ML estimates for real and hypothetical materials (not first-principles results)

We ran ML-r2SCAN+rVV10 on Ba$_5$TeS$_4$ (Immm) (evaluated at temperature T = 300 K) and found that its median heat-carrier speed is 1.9 km/s.

When Na$_2$BeGe$_2$O$_6$ (Fdd2) (evaluated at temperature T = 300 K) is calculated with ML-DFT (r2SCAN), the median heat-carrier speed is 2.8 km/s.

We ran ML-DFT (r2SCAN) on GaNbO$_4$ (P2/c) (evaluated at temperature T = 300 K) and found that its median heat-carrier speed is 3.4 km/s.

When Cs$_7$Sn$_7$WO (P$\bar{4}$3n) (evaluated at temperature T = 300 K) is calculated with ML-DFT (r2SCAN), the median heat-carrier speed is 1.17 km/s.

When CuZnGaS$_3$ (I2$_1$2$_1$2$_1$) (evaluated at temperature T = 300 K) is calculated with ML-DFT (r2SCAN), the median heat-carrier speed is 2.8 km/s.

When SrLuAl$_3$O$_7$ (Cmm2) (evaluated at temperature T = 300 K) is calculated with ML-DFT (r2SCAN), the median heat-carrier speed is 2.8 km/s.

We ran ML-r2SCAN+U on orthorhombic GdCrO$_3$ (evaluated at temperature T = 300 K) and found that its median heat-carrier speed is 3.2 km/s.

We ran ML-DFT (r2SCAN) on TlMnAs3S6 (P31c) (at 300 K) and found that its median heat-carrier speed is 1.6 km/s.

We ran ML-r2SCAN+U on ScWMoO$_6$ (P$\bar{3}$1c) (evaluated at temperature T = 300 K) and found that its median heat-carrier speed is 3.3 km/s.

We ran ML-r2SCAN+U on SrCo$_2$Hf$_2$O$_7$ (C2/m) (evaluated at temperature T = 300 K) and found that its median heat-carrier speed is 2.6 km/s.

When BaSrZn$_2$O$_2$Se$_2$ (P3m1) (evaluated at temperature T = 300 K) is calculated with ML-DFT (r2SCAN), the median heat-carrier speed is 2.0 km/s.

We ran ML-r2SCAN+rVV10 on Bi$_3$ScTe$_6$ (R$\bar{3}$) (evaluated at temperature T = 300 K) and found that its median heat-carrier speed is 1.2 km/s.